Calculated results with some random noise added

When S on O's site next to W on Hf's site in monoclinic HfO2 (P21/c) is calculated with approximate HSE06 (remark: a level of S_O–W_Hf may be missing), the binding energy for E_F pinned at mid-gap is 0.68 eV.